Rough figures, taken from calculations and perturbed at random.

Method: approximate DFT-r2SCAN; property: Em in the (0 0 1) plane; structure: diffusion of Ta-site Mn via Ta vacancies in WC-type tantalum(III) nitride; value: 3.3 eV.
For migration of the K interstitial in bixbyite scandium sesquioxide (singly positive), the barrier to long-range migration in three dimensions expected from approximate DFT-r2SCAN is 1.89 eV.
If you need the migration barrier along [0 1 0] for diffusion of Al-site Sn via Al vacancies in θ-aluminum(III) oxide (doubly negative) (remark: The r2SCAN search in the smaller supercell gave a path whose top lies 0.3 eV above this path's highest saddle in that same cell), approximate DFT-r2SCAN gives 2.9 eV.
Evaluating the Em in the (0 0 1) plane for B migration by the interstitial mechanism in GaN (P63mc, wurtzite, charge +3) with approximate DFT-HSE06 gives about 1.67 eV.
Our approximate DFT-r2SCAN estimate of the Em in the (0 0 1) plane for Ti migration by the interstitial mechanism in ZnO (P63mc, wurtzite, charge +4) (remark: In r2SCAN a form with the displaced host atom further from the guest, or the host further rearranged, lies up to 0.5 eV below the lowest compact form) is 1.3 eV.
The table lists the approximate DFT-r2SCAN barrier to long-range migration in three dimensions for Ge migration by the interstitial mechanism in MgO (Fm-3m, rock-salt, charge +2) as 1.67 eV.
Method: approximate DFT-HSE06; property: barrier to long-range migration in three dimensions; structure: migration of the Ca interstitial in diamond-cubic carbon (doubly positive, unpaired electrons: 2) (remark: In r2SCAN a form with the displaced host atom further from the guest, or the host further rearranged, lies up to 0.6 eV below the lowest compact form; If the spin changes on the way, to 0 unpaired electrons, the barrier in r2SCAN could be as low as 2.29 eV, or lower if opposite spins part; If the spin changes on the way, to 0 unpaired electrons, the barrier in HSE06 could be as low as 2.50 eV, or lower if opposite spins part); value: about 2.95 eV.
Approximate DFT-HSE06 barrier to long-range migration in three dimensions for migration of the Cr interstitial in zinc-blende ZnSe (doubly positive, unpaired electrons: 4): about 0.96 eV.
Going by approximate DFT-HSE06, the migration barrier along [0 1 0] for migration of the P interstitial in orthorhombic yttrium(III) fluoride (singly negative) should be 1.2 eV.
We report the approximate DFT-r2SCAN barrier to long-range migration in three dimensions for Au migration by the interstitial mechanism in SrTiO3 (I4/mcm, tetragonal, charge +3) (remark: r2SCAN's barrier changed by -0.31 eV from the smaller supercell to the larger, so it may not be converged in the cell's size) as about 3.0 eV.
When migration of the Cr interstitial in wurtzite gallium mononitride (triply positive, unpaired electrons: 3) is treated with approximate DFT-HSE06, the Em in the (0 0 1) plane is about 2.2 eV.
Based on approximate DFT-HSE06, the Em in the (0 0 1) plane for O migration by the interstitial mechanism in GaN (P63mc, wurtzite, charge 0) is estimated at about 2.26 eV.
For the Em in the (0 0 1) plane for migration of the Sb interstitial in tetragonal tin(II) oxide (singly positive), the approximate DFT-r2SCAN value is 0.27 eV.
Evaluating the Em in the (0 0 1) plane for migration of the Br interstitial in ordered zinc-blende In0.5Ga0.5As (singly negative) with approximate DFT-r2SCAN gives 1.08 eV.
For migration of the La interstitial in bulk 2H-moly disulfide (triply positive) (remark: r2SCAN's barrier changed by -0.38 eV from the smaller supercell to the larger, so it may not be converged in the cell's size), the Em in the (0 0 1) plane at the approximate DFT-HSE06 level of theory is about 2.04 eV.
Result for migration of the He interstitial in zinc-blende indium monophosphide (net charge 0), approximate DFT-HSE06 level, barrier to long-range migration in three dimensions: about 0.4 eV.
We report the approximate DFT-r2SCAN barrier to long-range migration in three dimensions for diffusion of Ni-site Co via Ni vacancies in fluorite-type nickel disilicide (remark: The final single points moved r2SCAN's barrier by +0.30 eV, so it depends on the k-points, or on which electronic state a run finds; In r2SCAN the search met a form with two or more host atoms on other elements' sites, 2.0 eV under the path's top; The r2SCAN search in 96 sites also met a path whose top is at only about 3.0 eV) as 4.28 eV.
The approximate DFT-r2SCAN number for the barrier to long-range migration in three dimensions of Ru migration by the interstitial mechanism in LiTaO3 (R3c, rhombohedral, charge +2) is 3.1 eV.
